Compound & Method & Remark & Work of separation (WoS) [J/m²] \\
\hline
Ag2BaSnSe4(001)/SiO2(110) (I-42d) interface & ML-r²SCAN+rVV10 & this method failed a lab check & 1.30 \\
YPt$_{3}$(100)/Ag$_{3}$PS$_{4}$(100) & ML-r²SCAN+rVV10 & this method failed a lab check & 1.99 \\